Estimated by a model fitted to DFT

Task: estimate the surrogate r2SCAN+rVV10 result for Fm-3m Co2FeAl(100) on I4/mmm Mn3Ga(001).
Answer: work of separation 5.2 J/m²

Q: What does surrogate r2SCAN+rVV10 give for I41/a NbO2(100) on Fm-3m PbSe(110)?
A: The work of separation is 0.5 J/m².